1. AlSb/In0.8125Ga0.1875As on In0.75Al0.25As(001): ML-HSE06+SOC (remark: this method failed a lab check) valence band offset (AlSb relative to In0.8125Ga0.1875As) 0.3 eV